Estimated by a model fitted to DFT

We ran estimated r2SCAN+rVV10 on P63/mmc Sc2O2S(0001) on I41/amd CaCrO4(110) and found that its W_sep is 0.78 J m⁻². We ran estimated r2SCAN+rVV10 on a Li (110) (Im-3m)/BiVO4 (010) (C2/c) stack (remark: this method failed a lab check: work of separation) and found that its W_sep is 2.07 J m⁻². We ran estimated r2SCAN+rVV10 on an In (001) (I4/mmm)/PaN (100) (Fm-3m) stack and found that its W_sep is 1.51 J m⁻². We ran estimated r2SCAN+rVV10 on a Cs2SnCl6 (100) (Fm-3m)/ZnSiN2 (010) (Pna2_1) stack and found that its W_sep is 0.29 J m⁻². We ran estimated r2SCAN+rVV10 on a LaRh (001) (Cmcm)/CaI2 (0001) (P-3m1) stack (remark: this method failed a lab check: work of separation) and found that its W_sep is 0.28 J m⁻². When a NdPt2 (110) (Fd-3m)/SrHg (110) (Pm-3m) stack is calculated with estimated r2SCAN+rVV10, the W_sep is 2.27 J m⁻². We ran estimated r2SCAN+rVV10 on the interface between AgMg (110) and AlPO4 (10−12) (remark: this method failed a lab check: a work of adhesion's change between two substrates) and found that its W_sep is 0.78 J m⁻². We ran estimated r2SCAN+rVV10 on a TiAl3 (101) (I4/mmm)/HfB2 (0001) (P6/mmm) stack and found that its W_sep is 4.39 J m⁻². When a BaAg5 (0001) (P6/mmm)/AuBr (001) (P4_2/ncm) stack is calculated with estimated r2SCAN+rVV10 (remark: this method failed a lab check: work of separation), the W_sep is 1.35 J m⁻². We ran estimated r2SCAN+rVV10 on a SrAg5 (11-21) (P6/mmm)/ZnO (10-10) (P6_3mc) stack (remark: this method failed a lab check: work of separation) and found that its W_sep is 1.48 J m⁻². When the interface between CuPd (110) and Bi2O3 (010) is calculated with estimated r2SCAN+rVV10 (remark: this method failed a lab check: a work of adhesion's change between two substrates), the W_sep is 0.91 J m⁻². We ran estimated r2SCAN+rVV10 on a Pb (111) (Fm-3m)/FeAl3Si2 (001) (Pbcn) stack and found that its W_sep is 1.69 J m⁻². When Cd(0001) on TiSi2(111) (C54 structure) is calculated with estimated r2SCAN+rVV10 (remark: this method has passed no lab check, and failed one on pairs that react), the W_sep is 1.02 J m⁻². We ran estimated r2SCAN+rVV10 on a TmTl (111) (Pm-3m)/YPd3 (111) (Pm-3m) stack and found that its W_sep is 2.6 J m⁻². When a Hf (10-10) (P6_3/mmc)/Co2MnSi (111) (Fm-3m) stack is calculated with estimated r2SCAN+rVV10, the W_sep is 4.6 J m⁻². We ran estimated r2SCAN+rVV10 on a Li (100) (Im-3m)/BaGeF6 (11-20) (R-3m) stack (remark: this method failed a lab check: work of separation) and found that its W_sep is 2.18 J m⁻².